Task: estimate the ML-r2SCAN meta-GGA result for Sr2CaMoO6 (C2/m) (remark: without LO-TO splitting).
Answer: top optical phonon 801 cm-1

Task: estimate the ML-r²SCANh result for Cs4NpTlSnF11 (P312) (remark: without LO-TO splitting).
Answer: top optical phonon 472 cm-1

Task: estimate the ML-r2SCAN meta-GGA result for V9Cu7AsPd5 (P4/mmm) (remark: without LO-TO splitting).
Answer: top optical phonon 301 cm-1

Q: What does ML-r2SCAN meta-GGA give for Ag2Mg2SeO6 (C2/m) (remark: without LO-TO splitting)?
A: The top optical phonon is 682 cm-1.

Task: estimate the ML-r2SCAN meta-GGA result for Li2MgGeSe4 (Pmn21) (remark: without LO-TO splitting).
Answer: top optical phonon 359 cm-1

Q: What does ML-r²SCANh give for Sr2Ti6O11N2 (Cm) (remark: without LO-TO splitting)?
A: The top optical phonon is 914 cm-1.

Task: estimate the ML-r²SCAN+rVV10 result for CH8BeF4ClNO (P21/c) (remark: without LO-TO splitting).
Answer: top optical phonon 3713 cm-1

Q: What does ML-r²SCAN+U give for Mn4Si5RuO18 (Aea2) (remark: without LO-TO splitting)?
A: The top optical phonon is 1130 cm-1.

Task: estimate the ML-r²SCAN+rVV10 result for K2Ba3Y5Te5Au5Se10 (P-1) (remark: without LO-TO splitting).
Answer: top optical phonon 211 cm-1

Q: What does ML-r²SCAN+rVV10 give for MgKBr3 (Pnma) (remark: without LO-TO splitting)?
A: The top optical phonon is 268 cm-1.

Q: What does ML-r2SCAN meta-GGA give for K3PaTa2O9 (P-3m1) (remark: without LO-TO splitting)?
A: The top optical phonon is 882 cm-1.

Task: estimate the ML-r²SCAN+rVV10 result for AgMg2BiSe4 (I-42m) (remark: without LO-TO splitting).
Answer: top optical phonon 271 cm-1

Q: What does ML-r2SCAN meta-GGA give for BaCa2Fe6O12 (P-6) (remark: without LO-TO splitting)?
A: The top optical phonon is 702 cm-1.

Q: What does ML-r2SCAN meta-GGA give for Sr6ScW2O12 (C2/m) (remark: without LO-TO splitting)?
A: The top optical phonon is 815 cm-1.

Task: estimate the ML-r2SCAN meta-GGA result for PbSO4 (P42/m) (remark: without LO-TO splitting).
Answer: top optical phonon 1137 cm-1

Task: estimate the ML-r²SCAN+U result for Ca7Co8Au2Cl28F8 (C2) (remark: without LO-TO splitting).
Answer: top optical phonon 455 cm-1

Task: estimate the ML-r²SCAN+U result for Sr3V3Se2SF15 (Pm) (remark: without LO-TO splitting).
Answer: top optical phonon 677 cm-1

Q: What does ML-r²SCAN+rVV10 give for Cs4AlZn2GaTe5Se4 (I-4) (remark: without LO-TO splitting)?
A: The top optical phonon is 328 cm-1.

Task: estimate the ML-r2SCAN meta-GGA result for Zr3Ni4Si6 (I4/mmm) (remark: without LO-TO splitting).
Answer: top optical phonon 469 cm-1

Q: What does ML-r2SCAN meta-GGA give for Hf8Mg3ZrNi16Sb4As12 (I-42m) (remark: without LO-TO splitting)?
A: The top optical phonon is 296 cm-1.

Task: estimate the ML-PBEsol+U result for MnF2 (Pnma) (remark: without LO-TO splitting).
Answer: top optical phonon 430 cm-1

Task: estimate the ML-r2SCAN meta-GGA result for Mg3V2O8 (Cmce) (remark: without LO-TO splitting).
Answer: top optical phonon 925 cm-1

Task: estimate the ML-r²SCAN+U result for Ni2Al2O7 (Fd-3m) (remark: without LO-TO splitting).
Answer: top optical phonon 798 cm-1

Task: estimate the ML-r2SCAN meta-GGA result for Bi3Ge5BPoO18 (P1) (remark: without LO-TO splitting).
Answer: top optical phonon 986 cm-1

Task: estimate the ML-r2SCAN meta-GGA result for MgMoO3(SO3) (P21/c) (remark: without LO-TO splitting).
Answer: top optical phonon 1168 cm-1

Q: What does ML-r²SCAN+rVV10 give for Ba3P2 (Pnma) (remark: without LO-TO splitting)?
A: The top optical phonon is 233 cm-1.

Task: estimate the ML-r²SCAN+rVV10 result for Cs3BiO3 (P213) (remark: without LO-TO splitting).
Answer: top optical phonon 599 cm-1

Task: estimate the ML-r2SCAN meta-GGA result for La7SbO12 (R-3) (remark: without LO-TO splitting).
Answer: top optical phonon 531 cm-1

Task: estimate the ML-r2SCAN meta-GGA result for K2AgNbS4 (Fddd) (remark: without LO-TO splitting).
Answer: top optical phonon 442 cm-1

Q: What does ML-r2SCAN meta-GGA give for Li3DyP2 (P-3m1) (remark: without LO-TO splitting)?
A: The top optical phonon is 447 cm-1.

Task: estimate the ML-r²SCAN+rVV10 result for Er3InS6 (Cmc21) (remark: without LO-TO splitting).
Answer: top optical phonon 367 cm-1

Task: estimate the ML-r2SCAN meta-GGA result for CeHfNiBi2Pd (F-43m) (remark: without LO-TO splitting).
Answer: top optical phonon 179 cm-1